Predictions of a model fitted to DFT for real and hypothetical materials (not simulated directly).

formula & symmetry & method & width of the energy range where the principal components of Re ε differ in sign [eV] \\
\hline
In2Al3NiHf3 & P-62m & ML-DFT-r2SCAN & 0.000 \\